Predictions of a model fitted to DFT (not simulated directly)

With ML-r2SCAN meta-GGA, we obtain for the Pd impurity in Rh at T = 900 K a grain boundary segregation free energy of -0.24 eV.
Calculations on I in Ag at 600 K with ML-r2SCAN meta-GGA yield a grain boundary segregation free energy of -0.63 eV.
With ML-r2SCAN meta-GGA, we obtain for Mn in Co at 700 K a grain boundary segregation free energy of -0.25 eV.
With ML-r2SCAN meta-GGA, we obtain for the Cl impurity in Al at T = 600 K a grain boundary segregation free energy of -1.41 eV.
Calculations on calcium in hexagonal close-packed cobalt at 900 K with ML-r2SCAN meta-GGA yield a grain boundary segregation free energy of -1.33 eV.
With ML-r2SCAN meta-GGA, we obtain for the Br impurity in Cu at T = 550 K a grain boundary segregation free energy of -1.14 eV.
Calculations on Zr in Ta at 450 K with ML-r2SCAN meta-GGA yield a grain boundary segregation free energy of -0.55 eV.
Calculations on the Ba impurity in Ag at T = 450 K with ML-r2SCAN meta-GGA yield a grain boundary segregation free energy of -1.43 eV.
Calculations on the O impurity in Ir at T = 600 K with ML-r2SCAN meta-GGA yield a grain boundary segregation free energy of -1.40 eV.
Calculations on Cd in W at 600 K with ML-r2SCAN meta-GGA yield a grain boundary segregation free energy of -1.45 eV.
With ML-r2SCAN meta-GGA, we obtain for the Pb impurity in Pd at T = 600 K a grain boundary segregation free energy of -0.34 eV.
Calculations on the Mn impurity in Mo at T = 400 K with ML-r2SCAN meta-GGA yield a grain boundary segregation free energy of -0.44 eV.
Calculations on the Cr impurity in Cu at T = 750 K with ML-r2SCAN meta-GGA yield a grain boundary segregation free energy of -0.30 eV.
With ML-r2SCAN meta-GGA, we obtain for K in Ag at 650 K a grain boundary segregation free energy of -0.81 eV.
Calculations on the Ti impurity in Cu at T = 700 K with ML-r2SCAN meta-GGA yield a grain boundary segregation free energy of -0.43 eV.
With ML-r2SCAN meta-GGA, we obtain for the Cl impurity in Al at T = 450 K a grain boundary segregation free energy of -1.41 eV.
With ML-r2SCAN meta-GGA, we obtain for the Ga impurity in Cu at T = 400 K a grain boundary segregation free energy of -0.23 eV.
With ML-r2SCAN meta-GGA, we obtain for the Pd impurity in Au at T = 400 K a grain boundary segregation free energy of -0.05 eV.
With ML-r2SCAN meta-GGA, we obtain for the Ba impurity in Al at T = 750 K a grain boundary segregation free energy of -2.21 eV.
Calculations on the Fe impurity in Cu at T = 600 K with ML-r2SCAN meta-GGA yield a grain boundary segregation free energy of -0.15 eV.
Calculations on the H impurity in W at T = 400 K with ML-r2SCAN meta-GGA yield a grain boundary segregation free energy of -1.47 eV.
With ML-r2SCAN meta-GGA, we obtain for the Ir impurity in Ru at T = 400 K a grain boundary segregation free energy of -0.18 eV.
Calculations on calcium in hexagonal close-packed cobalt at 700 K with ML-r2SCAN meta-GGA yield a grain boundary segregation free energy of -1.35 eV.
Calculations on P in Al at 700 K with ML-r2SCAN meta-GGA yield a grain boundary segregation free energy of -0.57 eV.